LaNaTe2(0001) in R-3m / ML-r²SCAN+rVV10 / ionisation energy 3.97 eV
AlMgRbH6(211) in Imma / ML-r2SCAN meta-GGA / ionisation energy 5.05 eV